* MgAl$_2$Se$_4$ (#82), (100) face, from the bulk band edges: ML-r2SCAN ionization energy 7.36 eV
* Y$_3$RhPt$_2$AlGe$_2$ (#38): ML-r2SCAN formation energy -1.16 eV per atom